Machine-learning estimates, not calculations

## In(001)/TaS₃(102̄) interface
ML-r2SCAN+rVV10 results
work of separation: 0.4 J/m²